# Output of a DFT surrogate for real and hypothetical materials (not simulated directly)

With ML-r2SCAN+rVV10, we obtain for Ce2Th6Cu4Te3I (P-3m1, trigonal) a single-crystal elastic constant C33 of 87 GPa.
Calculations on PuPS4 (P21/c) with ML-r2SCAN meta-GGA yield a single-crystal elastic constant C33 of 61 GPa.
With ML-r2SCAN+rVV10, we obtain for Sr2Ca3Sb3 (P63/mcm, hexagonal) a single-crystal elastic constant C33 of 62 GPa.
With ML-r2SCAN meta-GGA, we obtain for Y2PdCu3Al4 (P1, triclinic) a single-crystal elastic constant C33 of 152 GPa.